Calculated results with some random noise added

At the approximate HSE06 level, a complex of a vacancy left by a missing O atom and a vacancy left by a missing Be atom at nearest-neighbour separation in wurtzite BeO shows a reaction energy gain for v_Be(-2) + v_O(+2) → v_Be–v_O(0) of 3.74 eV.
According to approximate HSE06, the nearest-neighbour configuration of N on the O sublattice and the Cl-on-O substitution in β-Ga2O3 has a binding energy (positive if they attract) (Cl_O(+1) + N_O(-1) → Cl_O–N_O(0)) of 0.55 eV.
At the approximate r2SCAN level, Co migration by the interstitial mechanism in BN (F-43m) (zinc-blende, charge 0, unpaired electrons: 1) shows a long-range migration barrier (in all three dimensions) of 0.68 eV.
According to approximate HSE06, an interstitial H atom and a vacant Ca site on neighbouring sites in fluorite CaF2 (remark: the host may rearrange around v_Ca–H_i(+1); the host may rearrange around v_Ca(0)) has a charge-conserving binding energy for v_Ca(0) + H_i(+1) → v_Ca–H_i(+1) of 1.34 eV.
At the approximate HSE06 level, the B_Si-V_C pair in 4H-SiC shows a transition level for 0/-1 relative to the VBM of 2.27 eV.
According to approximate HSE06, Al on Ge's site next to Y on Ge's site in quartz-type GeO2 (remark: Al_Ge–Y_Ge can rearrange into a lower defect) has an energy of the 0/-1 transition above the valence band top of 2.78 eV.
At the approximate HSE06 level, S replacing an O atom paired with a Sn_Hf substitution in monoclinic HfO2 (P21/c) (remark: a level of S_O–Sn_Hf may be missing) shows a stabilization energy of the pair in S_O(+4) + Sn_Hf(0) → S_O–Sn_Hf(+4) of 0.79 eV.
According to approximate HSE06, a complex of C at an interstitial site and N at a site normally held by C at nearest-neighbour separation in diamond has a binding energy for E_F pinned at the valence band's top of 1.67 eV.